# A fitted model's guesses for real and hypothetical materials

1. RbTlMnCl4 (space group P21/m): ML-r2SCAN+U+rVV10 hole effective mass m$_{p}$* 3.4 m0
2. junction between SrZr$_{0.5}$Sn$_{0.5}$O$_{3}$ and Sr$_{0.5}$Pb$_{0.5}$TiO$_{3}$ (substrate: NaNbO$_{3}$(001)): an ML model of a dielectric-dependent hybrid + spin-orbit coupling (remark: this method failed a lab check) VBO (first layer − the second layer) -1.78 eV
3. trigonal AcNiTcO$_{6}$ (space group P312): ML-r2SCAN electron effective mass 1.36 m0
4. WB2 (space group C2/m), (31-2) surface: ML-r2SCAN E$_{vac}$ − E$_{F}$ 4.67 eV
5. PtTe/1L-WSSe (S side down): ML-r2SCAN+rVV10 rigid work of separation 0.33 J/m²
6. Pb (100) [Fm$\bar{3}$m]/AgGaS$_{2}$ (110) [I$\bar{4}$2d] stack: ML-r2SCAN+rVV10 with HSE06 band edges (remark: this method failed a lab check) E$_{c}$ − E$_{F}$ at the interface 0.90 eV
7. Pd impurity in Ti at T = 850 K: ML-r2SCAN grain-boundary segregation free energy ΔG$_{seg}$ -0.32 eV
8. tetragonal ZrGa$_{4}$Al$_{8}$ (space group I4/mmm): ML-r2SCAN predicted energy gap 0.00 eV
9. bcc Ta, Fe at infinite dilution: ML-r2SCAN ΔH$_{sol}$ (elemental solute reference) 0.37 eV
10. junction between β-AlGaO$_{3}$ and β-Al$_{0.5}$In$_{0.5}$GaO$_{3}$ (substrate: β-Al$_{0.5}$In$_{0.25}$Ga$_{1.25}$O$_{3}$(001)): an ML model of a dielectric-dependent hybrid + spin-orbit coupling (remark: this method failed a lab check) VBO (first layer − the second layer) -0.32 eV
11. Ba$_{0.8}$Ga$_{0.2}$O$_{0.8}$N$_{0.2}$ on a 1L-MoSe$_{2}$ substrate: ML-r2SCAN with hybrid band edges (remark: a learned potential made the glass; this method failed a lab check) conduction band offset (insulator minus the semiconductor) 1.70 eV
12. monoclinic Ca$_{3}$Ge$_{2}$P$_{4}$ (space group P2$_{1}$/c), substitutional C impurity at the P site (C$_\text{P}$): ML-HSE06 (remark: further charges may be stable) (0/−) acceptor level above the valence band 0.12 eV